ML estimates for materials that may not exist:

amorphous SiO2/HfO2 with an oxide layer of 50% Mg and 50% Na by ML-r2SCAN meta-GGA (remark: a learned potential made the glass; this method failed a lab check; the HfO2 is largely crystalline) → threshold voltage shift ΔVth -1.038 V
amorphous SiO2/HfO2 with a mixed-oxide dipole layer (75% Ge, 25% Pa) by ML-r2SCAN meta-GGA (remark: a learned potential made the glass; this method failed a lab check; the HfO2 is largely crystalline) → threshold voltage shift ΔVth -0.129 V
amorphous SiO2/HfO2 with a mixed-oxide dipole layer (75% Rb, 25% Sc) by ML-r2SCAN meta-GGA (remark: a learned potential made the glass; this method failed a lab check; the HfO2 is largely crystalline) → threshold voltage shift ΔVth -1.669 V
amorphous SiO2/HfO2 with a mixed-oxide dipole layer (50% Ho, 50% P) by ML-r2SCAN meta-GGA (remark: a learned potential made the glass; this method failed a lab check; the HfO2 is largely crystalline) → threshold voltage shift ΔVth -0.303 V
amorphous SiO2/HfO2 with an oxide layer of 75% Be and 25% Ba by ML-r2SCAN meta-GGA (remark: a learned potential made the glass; this method failed a lab check; the HfO2 is largely crystalline) → threshold voltage shift ΔVth -0.417 V
amorphous SiO2/HfO2 with a mixed-oxide dipole layer (75% Sn, 25% Ta) by ML-r2SCAN meta-GGA (remark: a learned potential made the glass; this method failed a lab check; the HfO2 is largely crystalline) → threshold voltage shift ΔVth -0.092 V
amorphous SiO2/HfO2 with an oxide layer of Be, at 10.9×10¹⁴ cations/cm² by ML-r2SCAN meta-GGA (remark: a learned potential made the glass; this method failed a lab check; the HfO2 is largely crystalline) → threshold voltage shift ΔVth 0.054 V
amorphous SiO2/HfO2 with a mixed-oxide dipole layer (75% Ag, 25% Mg) by ML-r2SCAN meta-GGA (remark: a learned potential made the glass; this method failed a lab check; the HfO2 is largely crystalline) → threshold voltage shift ΔVth -0.859 V
amorphous SiO2/HfO2 interface with 3.6×10¹⁴ cations per cm² (50% Ag, 50% Sc) added as an oxide layer by ML-r2SCAN meta-GGA (remark: a learned potential made the glass; this method failed a lab check; the HfO2 is largely crystalline) → threshold voltage shift ΔVth -0.736 V
amorphous SiO2/HfO2 with a mixed-oxide dipole layer (75% Na, 25% Ga) by ML-r2SCAN meta-GGA (remark: a learned potential made the glass; this method failed a lab check; the HfO2 is largely crystalline) → threshold voltage shift ΔVth -1.212 V
amorphous SiO2/HfO2 with a mixed-oxide dipole layer (50% Mo, 50% Sn) by ML-r2SCAN meta-GGA (remark: a learned potential made the glass; this method failed a lab check; the HfO2 is largely crystalline) → threshold voltage shift ΔVth -0.174 V
amorphous SiO2/HfO2 with a mixed-oxide dipole layer (75% Yb, 25% Tb) by ML-r2SCAN meta-GGA (remark: a learned potential made the glass; this method failed a lab check; the HfO2 is largely crystalline) → threshold voltage shift ΔVth -0.306 V